amorphous Si<sub>0.179</sub>C<sub>0.595</sub>N<sub>0.226</sub>:H (16 at.% H, 2.807 g/cc)
functional: ML-r²SCAN+rVV10
remark: a learned potential made the glass; the potential biases the coordination
mean coordination number (MCN): 3.4

Au<sub>8</sub>Al<sub>2</sub>Ga [No. 2]
functional: ML-r²SCAN
−Re(ε)/Im(ε) at a wavelength of 633 nm: 0.73

La2PtGa10 [I4/mmm]
functional: ML-r²SCAN
product of electrical resistivity ρ and carrier mean free path λ: 27.4 ×10⁻¹⁶ Ω m²

YMoB4 [Pbam]
functional: ML-r²SCAN
stabilisation energy of the electron polaron: 0 meV